{"compound": "hexagonal Ni7Zr3MgO14", "space_group": "#187", "method": "ML-r²SCAN+U", "mean electron effective mass [m_e]": 1.70}
{"compound": "monoclinic CuTl3P2SeO5", "space_group": "#4", "method": "ML-r²SCAN", "mean electron effective mass [m_e]": 0.73}
{"compound": "rhombohedral K5ICl4", "space_group": "#166", "method": "ML-r²SCAN+rVV10", "mean electron effective mass [m_e]": 0.44}
{"compound": "CaTiMn4Ge2S10", "space_group": "P-3m1", "method": "ML-r²SCAN+rVV10", "mean electron effective mass [m_e]": 1.46}
{"compound": "K2MgGeS4", "space_group": "I-42m", "method": "ML-r²SCAN+rVV10", "mean electron effective mass [m_e]": 0.60}
{"compound": "cubic Bi2Ge3Se6", "space_group": "#215", "method": "ML-r²SCAN+rVV10", "mean electron effective mass [m_e]": 0.34}
{"compound": "AgBe4SbO7", "space_group": "P212121", "method": "ML-r²SCAN", "mean electron effective mass [m_e]": 0.51}
{"compound": "Tl3IF2", "space_group": "C2/m", "method": "ML-r²SCAN", "mean electron effective mass [m_e]": 0.49}
{"compound": "monoclinic Cr3RbS5", "space_group": "#12", "method": "ML-r²SCAN", "mean electron effective mass [m_e]": 2.32}
{"compound": "SrScAlTiO6", "space_group": "P21/c", "method": "ML-r²SCAN", "mean electron effective mass [m_e]": 5.7}
{"compound": "BaGa2B2O7", "space_group": "Cmcm", "method": "ML-r²SCAN", "mean electron effective mass [m_e]": 0.49}
{"compound": "AlGa2CoO6", "space_group": "P21/m", "system": "carriers: electrons", "method": "ML-HSE06 with spin-orbit coupling where it matters", "mean electron effective mass [m_e]": 8.6}